Machine-learning estimates, not calculations

Crystal; Theory; Remark; Work of separation per unit area [J m-2]
TaAs(001) [I4_1md]/SrNb6O16(010) [Amm2] interface; ML-predicted r²SCAN+rVV10; this method failed a lab check: work of separation; 2.9
P6/mmm TaB2(10-12) on Fm-3m KBr(110); ML-predicted r²SCAN+rVV10; this method failed a lab check: work of separation; 1.01
InSe(0001) [R3m]/MoSe2(0001) [P6_3/mmc] interface; ML-predicted r²SCAN+rVV10; -; 0.27
ScGe(010) [Cmcm]/Sn(100) [I4_1/amd] interface; ML-predicted r²SCAN+rVV10; -; 1.53
MoN(10-10) [P6_3mc]/ZnSe(110) [F-43m] interface; ML-predicted r²SCAN+rVV10; this method failed a lab check: work of separation; 1.6
AlInP2(112) [P-4m2] [zincblende (110)]/CuInSe2(110) [I-42d] interface; ML-predicted r²SCAN+rVV10; -; 1.49
Fm-3m Al(110) on Fm-3m ThN(100); ML-predicted r²SCAN+rVV10; -; 1.66
SrNb4O6(001) [P4/mmm]/PtS2(0001) [P-3m1] interface; ML-predicted r²SCAN+rVV10; this method failed a lab check: work of separation; 1.35